{"compound": "amorphous Mo80H20 at 1.923 g/cm³", "method": "ML-r2SCAN+rVV10", "remark": "a learned potential made the glass", "energy of formation [eV per atom]": 0.4}
{"compound": "amorphous In21Mg25S25Te29", "method": "ML-r2SCAN+rVV10", "remark": "a learned potential made the glass", "energy of formation [eV per atom]": -0.8}
{"compound": "amorphous lanthanum silicon gallium oxynitride (Si/(La+Si+Ga) = 0.43, Ga/(La+Si+Ga) = 0.09, N/(N+O) = 0.15)", "method": "ML-r2SCAN+rVV10", "remark": "a learned potential made the glass", "energy of formation [eV per atom]": -3.0}
{"compound": "Sb57As16Se27 glass", "method": "ML-r2SCAN+rVV10", "remark": "a learned potential made the glass", "energy of formation [eV per atom]": 0.0}
{"compound": "Si0.63Al0.25Ba0.12O0.877N0.585 glass", "method": "ML-r2SCAN+rVV10", "remark": "a learned potential made the glass", "energy of formation [eV per atom]": -2.3}
{"compound": "Ge19Sb13Se50S18 glass", "method": "ML-r2SCAN+rVV10", "remark": "a learned potential made the glass", "energy of formation [eV per atom]": -0.2}
{"compound": "38GeO2–33ZnO–29SiO2 glass (mol%)", "method": "ML-r2SCAN+rVV10", "remark": "a learned potential made the glass", "energy of formation [eV per atom]": -2.1}
{"compound": "In26Ge11Se63 glass", "method": "ML-r2SCAN+rVV10", "remark": "a learned potential made the glass", "energy of formation [eV per atom]": -0.4}
{"compound": "amorphous B51N24Si14H11 at 2.636 g/cm³", "method": "ML-r2SCAN+rVV10", "remark": "a learned potential made the glass", "energy of formation [eV per atom]": -0.3}
{"compound": "amorphous Sn45Ga37Si18 oxide", "method": "ML-r2SCAN+rVV10", "remark": "a learned potential made the glass", "energy of formation [eV per atom]": -2.0}
{"compound": "75.4SnO2–14.3B2O3–10.3GeO2 glass (mol%)", "method": "ML-r2SCAN+rVV10", "remark": "a learned potential made the glass", "energy of formation [eV per atom]": -1.9}
{"compound": "amorphous barium lanthanum hafnium aluminum oxynitride (La/(Ba+La+Hf+Al) = 0.33, Hf/(Ba+La+Hf+Al) = 0.28, Al/(Ba+La+Hf+Al) = 0.06, N/(N+O) = 0.14)", "method": "ML-r2SCAN+rVV10", "remark": "a learned potential made the glass", "energy of formation [eV per atom]": -3.2}